{"compound": "trigonal MgPtF6", "space_group": "P-31c, #163", "method": "ML-HSE", "predicted min. direct gap (incl. SOC) [eV]": 4.60}
{"compound": "Sc2SiI2", "space_group": "R-3m", "method": "ML-HSE", "predicted min. direct gap (incl. SOC) [eV]": 0.77}